Provenance: each value below was estimated by a machine-learned model emulating the named method, and none was calculated or measured. Some random noise has been added.

For a vacancy with two Zn and one Be on neighbouring lattice sites in α-germanium, the overall cluster binding energy (all species neutral, positive when more stable than the fully separated parts) expected from surrogate HSE06 is 2.6 eV.
Result for a Co interstitial defect paired with Ta on the Si site (Co_i–Ta_Si) in zincblende Si0.5Ge0.5 (atomically ordered alloy), surrogate HSE06 level, E_bind (neutral pair from neutral constituents, positive if bound): 1.51 eV.
The surrogate HSE06 prediction for the capture energy (drop in energy on adding one neutral interstitial to the neutral cluster) of the complex formed when the Zn interstitial joins the dopant-decorated vacancy C2V in α-germanium is about 5.0 eV.
[surrogate r2SCAN] The interfacial dopant segregation energy for one B atom in place of a host Ge atom at the interface that Ge(100) forms with Rh (remark: an idealized interface) is 0.0 eV.
Property: work of separation; system: Pt(111) on MgGa2O4(001) (spinel type) with an amount of F equivalent to 0.67 ML where the two meet (remark: this method failed a lab check: a work of adhesion's change between two substrates); surrogate r²SCAN+rVV10 value: about 1.0 J m⁻².
When Zr on Ge's site next to interstitial Pd in diamond-cubic Ge (Fd-3m) is treated with surrogate HSE06, the binding energy (positive if they attract) (between neutral defects) is 1.7 eV.
Within surrogate HSE06, the binding energy (positive if they attract) (between neutral defects) for vanadium incorporated on the silicon sublattice next to iron incorporated on the silicon sublattice in zinc-blende SiGe (ordered arrangement of the alloy atoms) comes to 1.5 eV.
For the Al_Si–Na_Si complex in elemental silicon (Si), we find the surrogate HSE06 binding energy (positive if they attract) (between neutral defects) to be 1.2 eV.
The predicted relaxed work of separation for SiO2(101) (α-cristobalite structure) covered first with Mg at 0.83 monolayer coverage and then with Pt(001) (remark: not checked against measurements), using surrogate r2SCAN, is 0.42 J m⁻².
The surrogate HSE06 result for the binding energy of the complex (> 0 is attractive) for neutral defects of a substitutional cadmium atom adjacent to a palladium interstitial defect in germanium is about 1.33 eV.
Going by surrogate r2SCAN, the interfacial segregation energy (energy at the preferred interface site, taking the semiconductor interior as zero) for substitutional Te on the Si site at the interface of Si(100) with an overlayer of ScZn (remark: an idealized interface) should be about -2.5 eV.
In the surrogate HSE06 description of a vacancy of Ga next to Br on Sb's site in zinc-blende GaSb (F-43m), the binding energy E_b (neutral defects, energy cost of separating the pair) is 1.5 eV.
